Q: What does ML-DFT-r2SCAN give for Hf₂Cr₂NiN₃ (P6₃/mmc)?
A: The volume-normalized absorption cross section of a small nanosphere in water (400–700 nm) is 16.1 μm²/μm³.

Q: What does ML-DFT-r2SCAN give for YAl₂Cu₄Pd₃ (Pmc2₁)?
A: The volume-normalized absorption cross section of a small nanosphere in water (400–700 nm) is 22.7 μm²/μm³.

Task: estimate the ML-DFT-r2SCAN result for Li₂IrInC (P4/mmm).
Answer: volume-normalized absorption cross section of a small nanosphere in water (400–700 nm) 24.3 μm²/μm³

Q: What does ML-DFT-r2SCAN give for TiTaZnRh (P4mm)?
A: The volume-normalized absorption cross section of a small nanosphere in water (400–700 nm) is 12.4 μm²/μm³.

Q: What does ML-DFT-r2SCAN give for Pt₉MgRh₂ (P4/mmm)?
A: The volume-normalized absorption cross section of a small nanosphere in water (400–700 nm) is 11.2 μm²/μm³.

Task: estimate the ML-r²SCAN+rVV10 result for Be3InSb2O2 (P-3m1).
Answer: volume-normalized absorption cross section of a small nanosphere in water (400–700 nm) 17.4 μm²/μm³

Task: estimate the ML-DFT-r2SCAN result for Hf₂ZnSi₂ (C2/m).
Answer: volume-normalized absorption cross section of a small nanosphere in water (400–700 nm) 12.4 μm²/μm³

Task: estimate the ML-DFT-r2SCAN result for Sr₆Ga₁₃Ir₃Pd₆ (R3̄m).
Answer: volume-normalized absorption cross section of a small nanosphere in water (400–700 nm) 22.0 μm²/μm³

Task: estimate the ML-DFT-r2SCAN result for Ca2Y6ZrCo2Ir7 (P3m1).
Answer: volume-normalized absorption cross section of a small nanosphere in water (400–700 nm) 15.6 μm²/μm³

Task: estimate the ML-DFT-r2SCAN result for Ta6In31Ge3N34 (Cmcm).
Answer: volume-normalized absorption cross section of a small nanosphere in water (400–700 nm) 9.5 μm²/μm³

Q: What does ML-DFT-r2SCAN give for Sr2Mg6Ca3 (P-62m)?
A: The volume-normalized absorption cross section of a small nanosphere in water (400–700 nm) is 42.0 μm²/μm³.

Q: What does ML-r²SCAN+rVV10 give for Sr2Rh3NiBi4 (P-4m2)?
A: The volume-normalized absorption cross section of a small nanosphere in water (400–700 nm) is 26.2 μm²/μm³.

Task: estimate the ML-DFT-r2SCAN result for ZrRuC (P6̄2m).
Answer: volume-normalized absorption cross section of a small nanosphere in water (400–700 nm) 8.35 μm²/μm³

Q: What does ML-DFT-r2SCAN give for CrSnAl₂ (P4/mmm)?
A: The volume-normalized absorption cross section of a small nanosphere in water (400–700 nm) is 11.2 μm²/μm³.

Q: What does ML-DFT-r2SCAN give for La3Cu4 (Cmcm)?
A: The volume-normalized absorption cross section of a small nanosphere in water (400–700 nm) is 23.4 μm²/μm³.

Task: estimate the ML-DFT-r2SCAN result for UMo₂Al₄ (I4/mmm).
Answer: volume-normalized absorption cross section of a small nanosphere in water (400–700 nm) 13.3 μm²/μm³